Output of a DFT surrogate for known or invented materials (not simulated directly).

Within ML-r2SCAN with HSE06 band edges, the Hᵢ defect in CaFe2O4-type In₂SrO₄ (at the chemical potential limit most favorable to the defect) (remark: further charges may be stable) is found to have a formation energy with Fermi level in mid gap of 0.03 eV. BiSnAs₃Se₆S₂ in P1, triclinic was studied in ML-r2SCAN+rVV10, where its shear modulus equals 12.8 GPa. Within ML-r2SCAN with hybrid band edges, amorphous YPrO₃/monolayer MoTe₂ (remark: a learned potential made the glass; this method failed a lab check; 4f levels left out) is found to have an electron barrier of 2.96 eV. Within ML-r2SCAN meta-GGA, the (11-2) surface of Mo6Mn6P7 in P-6 is found to have a work function of 4.34 eV. Within ML-r2SCAN meta-GGA, SrGeGa₂O₆ in R-3, rhombohedral (T = 300 K) is found to have an isotopically pure lattice thermal conductivity of 7.5 W/(m K). Within ML-r2SCAN+rVV10, InTeBr in P2₁/c, monoclinic (T = 300 K) is found to have an isotopically pure lattice thermal conductivity of 0.71 W/(m K). Al on Ca's site in CaAl2O(BO3)2 in R-3c was studied in ML-HSE06 hybrid DFT (remark: further charges may be stable), where its transition level above valence band (+1/0) equals 5.21 eV. The Se(P) defect in CdP₂ in I4₁22, tetragonal was studied in ML-r2SCAN with HSE06 band edges (remark: further charges may be stable), where its transition level above valence band (+1/0) equals 1.38 eV. Within ML-r2SCAN+rVV10, Cs2RbNa4LiS4 in I4/mmm is found to have an electron effective mass of 0.35 m_e. The (010) facet of Mg₂CsP₂N₅ in P-1, triclinic (from the bulk band edges) was studied in ML-HSE06 hybrid DFT, where its ionization potential equals 3.89 eV. Within ML-r2SCAN meta-GGA, the Ni–Sc antisite pair in NiCo₃Sc₄O₁₃ in P2/c, monoclinic (charge: 0) is found to have an energy to exchange two nearby atoms of 1.08 eV. GaAs0.625Sb0.375/In0.5Al0.3125Ga0.1875As0.125P0.875 on GaSb(110) was studied in ML-HSE06 with spin–orbit coupling (remark: this method failed a lab check), where its electron barrier from the first layer into the second equals 0.30 eV. FrSc(CO3)2 in C2/c was studied in ML-HSE06 hybrid DFT, where its predicted band gap equals 5.42 eV. Within ML-r2SCAN+rVV10, amorphous C81H13Si6 at 2.895 g/cm³ (remark: a learned potential made the glass) is found to have a Young's modulus of 499 GPa. Sc₂MoPtO₆ in P3, trigonal was studied in ML-r2SCAN meta-GGA, where its bulk modulus equals 183 GPa. Within ML-r2SCAN meta-GGA, GaWIr₂ in P4/mmm, tetragonal is found to have a formation energy of -0.37 eV/atom. Within ML-r2SCAN meta-GGA, Ta₂O₇C in P2₁/c, monoclinic is found to have a formation energy of -2.55 eV/atom. Within ML-r2SCAN+rVV10, In₇Sc₆MgTe₁₄ in R-3, rhombohedral is found to have a bulk modulus of 40.1 GPa. Within ML-r2SCAN+rVV10, ZnSe (110) covered by CuS (0001) (remark: this method failed a lab check) is found to have a work of separation of 0.62 J/m². Within ML-HSE06 hybrid DFT, the Rh(Mo) defect in MoSe₂ in P6₃/mmc, hexagonal (remark: further charges may be stable) is found to have a transition level above valence band (+1/0) of 0.19 eV. Nb₂Se₃SI₄ in P-1, triclinic was studied in ML-r2SCAN+rVV10, where its electron effective mass equals 2.07 m_e. Within ML-r2SCAN+rVV10, VReN4H4 in Pmma is found to have a predicted band gap of 0.88 eV. Within ML-r2SCAN meta-GGA, gold containing dissolved nickel at 750 kelvin is found to have a free energy of segregation to grain boundaries of -0.17 eV. platinum containing dissolved vanadium at 650 kelvin was studied in ML-r2SCAN meta-GGA, where its free energy of segregation to grain boundaries equals 0.01 eV. Within ML-HSE06 with spin–orbit coupling, the Ga₀.₆₈₇₅Al₀.₃₁₂₅N/Mg₀.₂₅Cd₀.₀₆₂₅Zn₀.₆₈₇₅O heterojunction, (0001) orientation, at the in-plane lattice constant of GaN (remark: this method failed a lab check) is found to have an electron barrier from the first layer into the second of -0.59 eV. I-42d AgAlTe2(101) on P3221 SiO2(01-11) was studied in ML-r2SCAN+rVV10 with HSE06 band edges, where its valence offset (film less substrate) equals 3.96 eV. Within an ML model of a dielectric-dependent hybrid with spin–orbit coupling, the PbGe₀.₅Hf₀.₅O₃/PbHfO₃ heterojunction, (001) orientation, at the in-plane lattice constant of K₀.₅Ag₀.₅NbO₃ (remark: this method failed a lab check) is found to have a hole barrier from the first layer into the second of -0.04 eV. a-Sn₁₈Zn₁₂.₈Zr₆.₈O₆₂.₄ was studied in ML-r2SCAN meta-GGA (remark: a learned potential made the glass), where its static dielectric constant equals 16.1. Within ML-r2SCAN+rVV10 with HSE06 band edges, the N(Te) defect in K₂Te in Fm-3m, cubic (at the chemical potential limit most favorable to the defect) (remark: further charges may be stable) is found to have a formation energy with Fermi level in mid gap of 3.09 eV. The (105) surface of ZrCuFe2 in P4/mmm was studied in ML-RPBE, where its adsorption energy of O by RPBE equals -1.91 eV. Within ML-r2SCAN meta-GGA, the (301) facet of Al₈Ni in I4/mmm, tetragonal is found to have a work function of 4.21 eV. Within ML-r2SCAN meta-GGA, HgGa2S4 in I-4 is found to have a hole mass of 1.27 m_e.